Formula	Space group	Method	Remark	Result
NaMoF4	P2_1/c, monoclinic	ML-r²SCAN+U+rVV10 and HSE06	-	static dielectric constant 4.95
glassy Si0.77Ti0.14La0.09Ox	-	ML-HSE	a learned potential made the glass	predicted bandgap with tail states 4.94 eV